Values estimated by a neural network for known or invented materials

- Ga8Pt2Rh in C2/m: ML-r²SCAN absorptive part of the interband relative permittivity at 2 eV 20.7